Learned estimates of DFT results for materials that may not exist (not simulated directly)

Crystal, Space group, Case, Theory, E_ads(O) from HSE06 [eV]
B3AlN4, Pmn2_1, (210) slab, an ML model of the study of adsorption in HSE06 (starting from r2SCAN's structures), 1.50